Calculated results with some random noise added

corundum Al$_2$O$_3$ (R$\bar{3}$c), Ta$_{i}$ migration, q = +5 / approximate HSE06 hybrid DFT (remark: 1 of the search's elastic bands or relaxations gave no result, which could hide a lower path; In r2SCAN a form with the displaced host atom further from the guest, or the host further rearranged, lies up to 0.3 eV below the lowest compact form) / migration energy barrier along the [0 0 1] direction 4.33 eV